{"compound": "LaInO₃", "space_group": "R3̄c", "method": "ML-evGW0", "estimated bandgap energy [eV]": 5.00}
{"compound": "Ga4AuI5", "space_group": "I-4", "method": "ML-DD-r2SCANH with spin-orbit coupling", "estimated bandgap energy [eV]": 2.40}
{"compound": "Ni₃Ru₃BP₂", "space_group": "P6̄2m", "method": "ML-HSE06", "estimated bandgap energy [eV]": 0.00}
{"compound": "NiPtCr₂O₆", "space_group": "R3", "method": "ML-HSE06", "estimated bandgap energy [eV]": 3.39}
{"compound": "CsBC₂O₆", "space_group": "I4̄2d", "method": "ML-HSE06", "estimated bandgap energy [eV]": 7.41}
{"compound": "Ba₃In₆Ge₂O₁₆", "space_group": "P1", "method": "ML-HSE06", "estimated bandgap energy [eV]": 3.03}
{"compound": "Sr₂CaTi₆O₁₂", "space_group": "Cmcm", "method": "ML-HSE06", "estimated bandgap energy [eV]": 1.37}
{"compound": "Sr₃Si₂Gd₆O₁₆", "space_group": "P1̄", "method": "ML-HSE06", "estimated bandgap energy [eV]": 5.65}
{"compound": "Zn₈Sn₈Sb₁₅P", "space_group": "C2", "method": "ML-HSEsol", "estimated bandgap energy [eV]": 0.51}
{"compound": "Ge₂CO₆", "space_group": "P4₂/mnm", "method": "ML-G0W0 with spin-orbit coupling", "estimated bandgap energy [eV]": 4.86}
{"compound": "CaAg₂SnF₈", "space_group": "P2/m", "method": "ML-HSE06", "estimated bandgap energy [eV]": 3.26}
{"compound": "C₁₃H₁₀Ag₃Sb₂NO₅", "space_group": "P1̄", "method": "ML-HSE06", "estimated bandgap energy [eV]": 3.12}